Estimates, from a fitted model

For each compound: ML-estimated room-temperature thermal conductivity [W/(cm K)]; ML-estimated Debye temperature [K]
RbAg2I3, 0.0016 94.8
BaFCoSbS3, 0.009 234
ZnSiAs1.9P0.1, 0.10 353
Zn0.8Be0.2Se [F-43m], 0.054 293
BaSnS3, 0.010 269
KEr(WO4)2, 0.029 316
Hg0.99Be0.01S, 0.009 141
Ag0.4K0.6Br, 0.0068 160